Q: What does ML-r2SCAN+rVV10 give for glassy Zn15.2Ga14.4W8.4O62 (remark: a learned potential made the glass)?
A: The density is 5.7 g/cm³.

Task: estimate the ML-r²SCAN result for melt-quenched amorphous CuAuSiP (atomic ratio Cu:Au:Si:P = 55:14:10:21) (remark: a learned potential made the glass).
Answer: density 8.5 g/cm³

Q: What does ML-r²SCAN give for amorphous Cu54B25Mo21 (remark: a learned potential made the glass)?
A: The density is 8.4 g/cm³.

Task: estimate the ML-r2SCAN+rVV10 result for amorphous Ge66Lu30Al4 oxynitride with 50% N (remark: a learned potential made the glass).
Answer: density 6.3 g/cm³

Q: What does ML-r2SCAN+rVV10 give for amorphous Si76Ca24 oxynitride with 43% N (remark: a learned potential made the glass)?
A: The density is 2.8 g/cm³.

Task: estimate the ML-r²SCAN result for glassy CoHfSiP (atomic ratio Co:Hf:Si:P = 20:12:7:61) (remark: a learned potential made the glass).
Answer: density 6.1 g/cm³

Task: estimate the ML-r2SCAN+rVV10 result for amorphous Si49B37Zr14 oxide (remark: a learned potential made the glass).
Answer: density 2.5 g/cm³

Q: What does ML-r²SCAN give for melt-quenched amorphous FeSiP (atomic ratio Fe:Si:P = 65:26:9) (remark: a learned potential made the glass)?
A: The density is 6.6 g/cm³.